* monoclinic Ba8PdO2 (C2/m, #12): ML-r2SCAN+rVV10 estimated band gap 0.00 eV
* Mn8Al8Ga8CoIr7 (Pm): ML-r²SCAN estimated band gap 0.00 eV
* amorphous zirconium silicon oxynitride (Zr0.79Si0.21O0.38N1.08): ML-r2SCAN+rVV10 (remark: a learned potential made the glass) formation energy -2.04 eV/atom
* hexagonal LiCoCu2 (P-6m2, #187): ML-r²SCAN bulk modulus 107 GPa